Estimated by a model fitted to DFT

Formula, Method, Interface separation energy [J/m2]
magnesium oxide (100) [Fm-3m] on an AlGaAs2(100) [P-4m2] [zincblende (110)] substrate, ML-predicted r2SCAN+rVV10, 0.51
cadmium selenide (0001)A [P63mc] on a magnesium stannide (111) [Fm-3m] substrate, ML-predicted r2SCAN+rVV10, 0.82